Properties predicted by machine learning for known or invented materials (not first-principles results):

Within ML-DFT (r2SCAN), As2O5 [P41212] is found to have a vibrational contribution to the free energy at 600 K of -11 meV per atom.